ML estimates for known or invented materials (not calculations):

Within ML-r2SCAN+rVV10, H$_{20}$Pd$_3$Pt$_3$C$_{12}$S$_{14}$ (R3c, No. 161) (remark: without LO-TO splitting) is found to have a highest Γ-point phonon frequency of 2953 cm^-1.

Zirconium vacancy hopping in Zr$_8$C$_7$O$_2$ (P$\bar{3}$m1, No. 164) (path: the easiest) was studied in ML-r2SCAN on a learned potential's paths, where its migration energy barrier equals 3.1 eV.